Machine-learning estimates, not calculations

## ScSe(100) on top of HfSe2(0001)
ML-r2SCAN+rVV10 results
remark: this method failed a lab check: work of separation
work of separation: 0.55 J/m^2

## InAs(100) on top of TiCoSb(110)
ML-r2SCAN+rVV10 results
work of separation: 2.11 J/m^2